Estimates for ideal, clean interfaces

MnAl (001) (P4/mmm) covered by Mo2N (001) (I4_1/amd) by ML-predicted r2SCAN+rVV10 -> work of separation W_sep 3.52 J/m^2
CaTiO3 (010) (Pnma) covered by Ir (111) (Fm-3m) by ML-predicted r2SCAN+rVV10 (remark: this method failed a lab check: work of separation) -> work of separation W_sep 1.54 J/m^2